Estimates for ideal, clean interfaces

Crystal & Functional & Remark & Work of separation W_sep [J m-2] \\
\hline
ThS2 (001) on top of Rb2PtCl6 (100) & ML-estimated r²SCAN+rVV10 & - & 0.5 \\
IrO2 (110) on top of Nb2AlC (0001) & ML-estimated r²SCAN+rVV10 & - & 5.13 \\
P213 CoSi(100) on I4/mmm Ba3In2O6(001) & ML-estimated r²SCAN+rVV10 & this method failed a lab check: work of separation & 1.83 \\
TbAs (100) on top of CdSnP2 (100) & ML-estimated r²SCAN+rVV10 & this method failed a lab check: work of separation & 0.69 \\
PrCd (110) on top of Ca2Ta2O7 (110) & ML-estimated r²SCAN+rVV10 & this method failed a lab check: work of separation & 1.24 \\
Cr3C2 (101) on top of Li (110) & ML-estimated r²SCAN+rVV10 & - & 2.14 \\
Pd (111) on top of TmIn3 (111) & ML-estimated r²SCAN+rVV10 & - & 3.46 \\
Pd4Se (100) on top of NdScO3 (001) & ML-estimated r²SCAN+rVV10 & this method failed a lab check: work of separation & 1.79 \\
Ag (111) on top of cubic CuI (100) & ML-estimated r²SCAN+rVV10 & this method failed a lab check: work of separation & 0.65 \\
Na (110) on top of InP (110) & ML-estimated r²SCAN+rVV10 & this method failed a lab check: work of separation & 1.14 \\
P213 PdGa(100) on Fd-3m Gd2Ti2O7(100) & ML-estimated r²SCAN+rVV10 & this method failed a lab check: work of separation & 1.02 \\
Pt2Ge (10-11) on top of Nb3Si2 (100) & ML-estimated r²SCAN+rVV10 & - & 4.2 \\
AlTi4N3 (0001) on top of Hf2Si (211) & ML-estimated r²SCAN+rVV10 & - & 4.29 \\
Fd-3m ZnGa2O4(111) on R-3 Ba2BiSbO6(0001) & ML-estimated r²SCAN+rVV10 & - & 2.48 \\
P63/mmc Hf(10-10) on Fm-3m RbCl(100) & ML-estimated r²SCAN+rVV10 & this method failed a lab check: work of separation & 0.54 \\
I-43d Cu15Si4(100) on P213 CoSi(100) & ML-estimated r²SCAN+rVV10 & - & 2.92 \\
MgAg (100) on top of TiO2 (100) [P4_2/mnm] & ML-estimated r²SCAN+rVV10 & this method failed a lab check: work of separation & 1.64 \\
Zr3AlN (001) on top of Au (111) & ML-estimated r²SCAN+rVV10 & - & 3.27 \\
Cmcm ZrGe2(010) on Im-3m Li(100) & ML-estimated r²SCAN+rVV10 & - & 2.43 \\
Pd16S7 (110) on top of NaI (110) & ML-estimated r²SCAN+rVV10 & this method failed a lab check: work of separation & 0.86 \\
Nb3B4 (001) on top of Mo (111) & ML-estimated r²SCAN+rVV10 & - & 4.59 \\
Mg3Sb2 (0001) on top of PtS2 (0001) & ML-estimated r²SCAN+rVV10 & - & 0.58 \\
Ni (100) on top of AlSb (110) & ML-estimated r²SCAN+rVV10 & this method failed a lab check: work of separation & 2.57 \\
Bi2GeTe4 (0001) on top of Bi2Te3 (0001) & ML-estimated r²SCAN+rVV10 & - & 0.31 \\